Rough figures, taken from calculations and perturbed at random.

In this work, the electron barrier for LaSi₂/c-BN(110) (remark: this method failed its lab check) at the approximate r²SCAN with HSE06 band edges level is 1.93 eV.
With the approximate r²SCAN with HSE06 band edges functional, the electron barrier for La2Sn5 on AlSb(001) (remark: this method failed its lab check) works out to about 0.8 eV.
At the approximate r²SCAN+rVV10 with HSE06 band edges level, the electron barrier for triclinic HfZrO₄(001) [baddeleyite (001)] covered by tetragonal Ti₅Te₄(110) (remark: this method failed a lab check: a barrier's change between two metals on one substrate) is 0.8 eV.
The predicted electron barrier for CoSi₂/CdZnTe₂(001) (remark: this method failed a lab check: a barrier's change between two contacts on one III–V crystal; this method failed a lab check: a barrier's change between two nitrides or other such compounds on Si or Ge), using approximate r²SCAN with HSE06 band edges, is about 1.19 eV.
